{"compound": "gittinsite (CaZrSi2O7)", "system": "N at the O position (NO)", "method": "ML-DFT-HSE06", "remark": "further charges may be stable", "transition level above valence band (0/-1) [eV]": 2.47}
{"compound": "NdMoO4Br", "space_group": "P-1", "system": "F interstitial (F_{i}), Δμ at the growth limit of lowest defect ΔH_f", "method": "ML-r²SCAN with HSE06 band edges", "remark": "further charges may be stable", "formation energy with Fermi level in mid gap [eV]": 2.03}
{"compound": "YBiGa", "space_group": "P6_3/mmc", "method": "ML-DFT-r2SCAN", "formation energy [eV/atom]": -0.60}
{"compound": "Sc4Zn3Sn", "space_group": "C2/m", "method": "ML-DFT-r2SCAN", "shear modulus [GPa]": 40.9}
{"compound": "Cs3Co6Te2As3S", "space_group": "I4mm", "method": "ML-r²SCAN+rVV10", "bulk modulus [GPa]": 43.8}
{"compound": "Y0.57Al0.43ON0.33 glass", "method": "ML-r²SCAN+rVV10", "remark": "a learned potential made the glass", "formation energy [eV/atom]": -3.03}
{"compound": "hexagonal Ru7B3 (0001) on a hexagonal NbSi2 (0001) substrate", "method": "ML-r²SCAN+rVV10", "remark": "this method failed a lab check", "work of separation [J/m²]": 5.41}
{"compound": "Ba6TeSe3S2", "space_group": "C2/m", "method": "ML-DFT-HSE06", "estimated band gap [eV]": 2.55}
{"compound": "Sr(O2)F", "space_group": "P21", "method": "ML-r²SCAN+rVV10", "bulk modulus [GPa]": 55}
{"compound": "Be7PtAs16O48(001) surface", "space_group": "P-1", "method": "ML-DFT-r2SCAN", "ionization potential [eV]": 6.73}
{"compound": "Mg2Al2In3Au3", "space_group": "Pm-3m", "method": "ML-DFT-r2SCAN", "resistivity at 300 K [μΩ cm]": 9.1}
{"compound": "TaTc3W5C9", "space_group": "P-6m2", "method": "ML-DFT-r2SCAN", "formation energy [eV/atom]": -0.17}